Machine-learning estimates, not calculations

| Crystal | Space group | Case | Theory | Result |
|---|---|---|---|---|
| α-Al2O3 | - | Li_Al–Ge_Al | estimated HSE06 | E_bind for Fermi level at the conduction band minimum (positive means attraction) -1.28 eV |
| InGaZnO4 | P2/m, no. 10 | v_Zn–Si_In, chemically ordered alloy | estimated HSE06 | E_bind for (Si_In-v_Zn)^-1 from Si_In^+1 + v_Zn^-2 (positive means attraction) 0.94 eV |
| diamond-cubic Ge | Fd-3m, no. 227 | Cu_i–Mn_Ge | ML-estimated HSE06 | E_bind for (Mn_Ge-Cu_i)^+1 from Mn_Ge^0 + Cu_i^+1 (positive means attraction) 0.46 eV |
| c-Si | - | F_Si–B_Si | surrogate HSE06 | E_bind for Fermi level at the conduction band minimum (positive means attraction) 0.32 eV |
| zinc-blende GaP | F-43m, no. 216 | O_i–Cd_Ga | ML-estimated HSE06 | E_bind for (Cd_Ga-O_i)^-1 from Cd_Ga^-1 + O_i^0 (positive means attraction) -0.04 eV |
| hexagonal BN | - | Ta_B–Sb_B | ML-predicted HSE06 | E_bind for Fermi level at the valence band maximum (positive means attraction) -2.14 eV |
| monoclinic ZrO2 | - | Sc_Zr–P_O | ML-estimated HSE06 | E_bind for neutral pair from neutral constituents (positive means attraction) 2.62 eV |
| 4H-SiC | P6_3mc, no. 186 | Re_C–B_C | ML-predicted HSE06 | E_bind for Fermi level in the middle of the gap (positive means attraction) 1.17 eV |
| bixbyite In2O3 | Ia-3, no. 206 | Mo_In–B_In | ML-predicted HSE06 | E_bind for (B_In-Mo_In)^+3 from B_In^0 + Mo_In^+3 (positive means attraction) 0.62 eV |
| β-Ga2O3 | - | N_i–F_i | estimated HSE06 | E_bind for (F_i-N_i)^-2 from F_i^-1 + N_i^-1 (positive means attraction) 0.17 eV |
| HfO2 | Pca21 | Ti on Hf's site next to interstitial Fe | estimated HSE06 | E_bind for Fermi level at the conduction band minimum (positive means attraction) -0.05 eV |
| ceria (CeO2) | Fm-3m | Cd on Ce's site next to N on O's site | surrogate HSE06 | E_bind for neutral pair from neutral constituents (positive means attraction) 2.87 eV |
| wurtzite GaN | - | Sc_Ga–Ba_Ga | ML-estimated HSE06 | E_bind for neutral pair from neutral constituents (positive means attraction) 0.13 eV |
| rhombohedral LaAlO3 | R-3c | P on Al's site next to P on Al's site | ML-predicted HSE06 | E_bind for (P_Al-P_Al)^-2 from P_Al^-1 + P_Al^-1 (positive means attraction) 0.32 eV |
| quartz (SiO2) | P3_221, no. 154 | Cu_i–Y_Si | ML-HSE06 | E_bind for neutral pair from neutral constituents (positive means attraction) 6.18 eV |
| romarchite (SnO) | - | H_i–Fe_i | ML-predicted HSE06 | E_bind for (Fe_i-H_i)^+3 from Fe_i^+2 + H_i^+1 (positive means attraction) -0.19 eV |
| alpha-CaF2 | - | Mn_i–C_F | estimated HSE06 | E_bind for (C_F-Mn_i)^-1 from C_F^-1 + Mn_i^0 (positive means attraction) 2.42 eV |
| beta-Si3N4 | - | Zn_Si–Ge_Si | ML-estimated HSE06 | E_bind for (Ge_Si-Zn_Si)^-1 from Ge_Si^0 + Zn_Si^-1 (positive means attraction) 0.02 eV |
| zinc-blende SiGe | F-43m | As on Ge's site next to N on Si's site, an ordered alloy | ML-estimated HSE06 | E_bind for Fermi level at the valence band maximum (positive means attraction) 0 eV |
| ZB GaAs | - | Li_i–Li_i | estimated HSE06 | E_bind for (Li_i-Li_i)^+2 from Li_i^+1 + Li_i^+1 (positive means attraction) -0.3 eV |
| wurtzite AlN | - | Te_N–B_Al | ML-HSE06 | E_bind for (B_Al-Te_N)^-1 from B_Al^0 + Te_N^-1 (positive means attraction) 2.04 eV |
| 2H-MoS2 | - | v_Mo–Ga_Mo | estimated HSE06 | E_bind for (Ga_Mo-v_Mo)^0 from Ga_Mo^0 + v_Mo^0 (positive means attraction) 1.29 eV |
| quartz-type GeO2 | - | Si_O–La_Ge | ML-predicted HSE06 | E_bind for Fermi level at the conduction band minimum (positive means attraction) -0.46 eV |
| HfSiO4 | I4_1/amd, no. 141 | Zn_Hf–Ti_Hf | ML-predicted HSE06 | E_bind for (Ti_Hf-Zn_Hf)^-4 from Ti_Hf^-2 + Zn_Hf^-2 (positive means attraction) -1.11 eV |